BaCaSr4(113) slab [No. 123] by ML-RPBE -> ΔE_ads(N2) at the RPBE level -1.08 eV
Ir7RhZn(11-22) slab [No. 164] by ML-RPBE -> oxygen adsorption energy calculated with the RPBE functional 0.54 eV
O4RhSb(100) slab [No. 123] by an ML model of the study of adsorption in HSE06+D4 (starting from r2SCAN's structures) -> ΔE_O* (HSE06+D4) 2.67 eV
V3MnPd12 [Cmmm], (100) surface by ML-r2SCAN meta-GGA -> ΔE_F* (r2SCAN) -1.35 eV